ML-DFT-r2SCAN gives Sr$_{6}$Ir$_{5}$Ge (Immm) an intraband plasma frequency of 3.16 eV.
ML-DFT-r2SCAN gives a dilute Cu solute in Hf (Fm-3m) a solution energy relative to the elemental solute of 0.56 eV.
ML-DFT-HSE06 predicts that glassy Mg$_{0.53}$Ga$_{0.47}$O$_{x}$N$_{y}$ (N/(N+O) = 0.32) (remark: a learned potential made the glass) has an estimated bandgap energy with band tails included of 3.15 eV.
ML-r2SCAN+rVV10 gives a (001) slab of CsBS$_{4}$ (P4/ncc) an ionization potential (IP) of 4.11 eV.
ML-DFT-HSE06 gives Ba$_{3}$CaSn$_{2}$O$_{6}$ (P$\bar{3}$m1) an estimated band-gap energy of 2.62 eV.
ML-DFT-HSE06 gives SrPb$_{2}$IF$_{5}$ (P4/nmm) an ε$_{∞}$ of 3.69.
an ML model of the study of a defect (r2SCAN, against HSE06's band edges) predicts that an interstitial F atom ($\mathrm{F_{i}}$) in Cd$_{5}$ZnO$_{6}$ (C2/m) (remark: further charges may be stable) has an E$_{form}$ (mid-gap Fermi level, growth conditions favoring the defect) of 2.09 eV.
ML-r2SCAN+rVV10 with HSE06 band edges gives a Te antisite on the Mg site (TeMg) in Mg$_{2}$TeSe (P$\bar{4}$m2) (remark: further charges may be stable) a donor level (+1/0) above E$_{v}$ of 0.87 eV.